ML-HSE06 predicts that the monoclinic KAg3Se2 (131) surface in C2/m, #12 (from the bulk band edges) has an ionization energy of 4.89 eV.
ML-r²SCAN on a learned potential's paths gives Sc migration by the vacancy mechanism in ScGaAl2O6 in R3 (charge: 3, path: the easiest) a migration barrier of 2.44 eV.
ML-r²SCAN+rVV10 with HSE06 band edges predicts that orthorhombic nickel germanide (001) on top of rhombohedral bismuth telluride (0001) (remark: this method failed a lab check) has an electron barrier of -0.77 eV.
ML-r²SCAN with HSE06's shift predicts that a-P15.2Hf12.3Si7.8O38.2N26.6 (remark: a learned potential made the glass; this method failed a lab check) has an estimated Tauc gap of 4.28 eV.
ML-BEEF-vdW, on RPBE's structures predicts that the orthorhombic Gd2InNi4Sn3 (311) surface in Cmce, #64 has an adsorption energy of Cl by BEEF-vdW of -1.96 eV.
ML-r2SCAN gives the (211) surface of HfMg2 in Fd-3m a work function of 3.72 eV.
ML-GW (G₀W₀@r²SCAN) gives rhombohedral HgGa18As18S in R3, #146 an estimated band gap of 1.24 eV.
ML-r2SCAN predicts that the (10-1) surface of Am3SbO3 in C2/m has a work function of 3.24 eV.
ML-r²SCAN+rVV10 predicts that the monoclinic RbMgScSe2S (11-2) surface in P2_1/m, #11 has an ionization energy of 5.06 eV.
ML-r²SCAN with HSE06 band edges gives a substitutional gold impurity at the gallium site (AuGa) in monoclinic Ga2Si2O7 in P2_1/c, #14 (remark: further charges may be stable) a transition level above valence band (0/-1) of 3.29 eV.
ML-r²SCAN+rVV10 predicts that monoclinic N6GaSb3 in P2_1/c, #14 has a bulk modulus of 95 GPa.
an ML model of a dielectric-dependent hybrid + spin-orbit coupling gives KTa0.5Sb0.5O3/La0.5Bi0.5ScO3 on NaNbO3(001) (remark: this method failed a lab check) an electron barrier from the first layer into the second of -0.21 eV.
ML-r²SCAN with HSE06's shift predicts that amorphous Zr87Ge13 oxide (remark: a learned potential made the glass; this method failed a lab check) has an estimated Tauc gap of 5.10 eV.
ML-r2SCAN gives amorphous cobalt-strontium-phosphorus alloy (67 at.% Co, 15 at.% Sr and 18 at.% P) (remark: a learned potential made the glass) a formation energy of -0.16 eV/atom.
ML-HSE06 + spin-orbit coupling gives the junction between In0.3125Ga0.6875As0.125P0.875 and zinc telluride (substrate: GaAs0.4375P0.5625(001)) (remark: this method failed a lab check) a hole barrier from the first layer into the second of -0.80 eV.
ML-r²SCAN with HSE06 band edges predicts that the interface between Ta3Au and germanium (110) (remark: this method failed a lab check) has an electron barrier of 0.53 eV.
ML-r²SCAN+rVV10 predicts that antimony (0001) in contact with Sr-terminated strontium stannate (010) (remark: this method failed a lab check) has a work of separation of 0.36 J/m².
ML-r²SCAN with HSE06 band edges predicts that the interface between Be5Au and gallium nitride (000-1) (remark: this method failed a lab check) has an electron barrier of 1.09 eV.
ML-HSE06 gives orthorhombic CuScSn2S5 in Cmc2_1, #36 an estimated band gap of 0.30 eV.
ML-HSE06 + spin-orbit coupling gives In0.375Ga0.625As0.875Sb0.125/Al0.9375Ga0.0625As on In0.25Al0.75P(001) (remark: this method failed a lab check) a hole barrier from the first layer into the second of 0.94 eV.
ML-r2SCAN predicts that tetragonal Pd4CuAs2 in P4/mmm, #123 has a bulk modulus of 151 GPa.
ML-r²SCAN+U and HSE06 gives tetragonal HgCr5S8 in I-4m2, #119 an electronic permittivity of 8.8.
ML-r²SCAN+rVV10 gives Cs2CaAt2Cl2 in I4/mmm an electron effective mass of 0.36 electron masses.
ML-r2SCAN predicts that the (111) surface of Ca2RhCd in P21/m has a work function of 3.11 eV.